Rough figures, taken from calculations and perturbed at random.

The hole barrier from the lower sheet into the upper obtained with approximate r²SCAN+rVV10 with HSE06 band edges for a W<sub>0.5</sub>Mo<sub>0.5</sub>Te<sub>2</sub>/MoSTe heterobilayer (remark: this method failed a lab check: barrier for holes) is about 0.04 eV.
Q: What is the approximate r²SCAN+rVV10 with HSE06 band edges hole barrier from the lower sheet into the upper for PtTeS on GaSe (remark: this method failed a lab check: barrier for holes)? A: about -0.51 eV.
Our approximate r²SCAN+rVV10 with HSE06 band edges estimate of the hole barrier from the lower sheet into the upper for a PtTeSe/W<sub>0.75</sub>Mo<sub>0.25</sub>S<sub>2</sub> heterobilayer (remark: this method failed a lab check: barrier for holes) is about -0.51 eV.
Property: hole barrier from the lower sheet into the upper; system: MoS2 on MoTeSe (remark: this method failed a lab check: barrier for holes); approximate r²SCAN+rVV10 with HSE06 band edges value: about 0.6 eV.
In approximate r²SCAN+rVV10 with HSE06 band edges, the hole barrier from the lower sheet into the upper associated with a WTe<sub>2</sub>/WSeS heterobilayer (remark: this method failed a lab check: barrier for holes) is about -0.83 eV.
Within approximate r²SCAN+rVV10 with HSE06 band edges, the hole barrier from the lower sheet into the upper for a CdPSe<sub>3</sub>/GeSe heterobilayer (remark: this method failed a lab check: barrier for holes) comes to about 1.3 eV.
If approximate r²SCAN+rVV10 with HSE06 band edges is used for a CdI<sub>2</sub>/Cu<sub>2</sub>WS<sub>4</sub> heterobilayer (remark: this method failed a lab check: barrier for holes), the resulting hole barrier from the lower sheet into the upper is about 0.0 eV.
For a PdS<sub>2</sub>/HfS<sub>2</sub> heterobilayer (remark: this method failed a lab check: barrier for holes), the hole barrier from the lower sheet into the upper at the approximate r²SCAN+rVV10 with HSE06 band edges level of theory is about -0.41 eV.
At the approximate r²SCAN+rVV10 with HSE06 band edges level, the hole barrier from the lower sheet into the upper for a MgBr<sub>2</sub>/BiITe heterobilayer (remark: this method failed a lab check: barrier for holes) is 2.61 eV.
Estimated hole barrier from the lower sheet into the upper for an AlOCl/InOBr heterobilayer (remark: this method failed a lab check: barrier for holes) (approximate r²SCAN+rVV10 with HSE06 band edges): 1.23 eV.
Method: approximate r²SCAN+rVV10 with HSE06 band edges; property: hole barrier from the lower sheet into the upper; structure: a BiOBr/WSi<sub>2</sub>N<sub>4</sub> heterobilayer (remark: this method failed a lab check: barrier for holes); value: about 2.28 eV.
With exchange and correlation described by approximate r²SCAN+rVV10 with HSE06 band edges, the hole barrier from the lower sheet into the upper for a Mg(OH)<sub>2</sub>/PbFI heterobilayer (remark: this method failed a lab check: barrier for holes) is about -0.81 eV.
For Mo0.5W0.5Te2 on PtTe2 (remark: this method failed a lab check: barrier for holes), the approximate r²SCAN+rVV10 with HSE06 band edges hole barrier from the lower sheet into the upper is 0.26 eV.
